NiPS3 (C2/m), (11-2) surface, from the bulk band edges; ML-HSE06; conduction band minimum below the vacuum level: 4.03 eV
monoclinic CaCrP2O7 (#9), (31-1)-oriented surface, from the bulk band edges; ML-HSE06; conduction band minimum below the vacuum level: 2.33 eV
monoclinic Ge4Se3O (#6), (100)-oriented surface, from the bulk band edges; ML-r2SCAN+rVV10; conduction band minimum below the vacuum level: 3.99 eV
monoclinic C6H2I3OY (#15), (10-1)-oriented surface, from the bulk band edges; ML-r2SCAN+rVV10; conduction band minimum below the vacuum level: 3.47 eV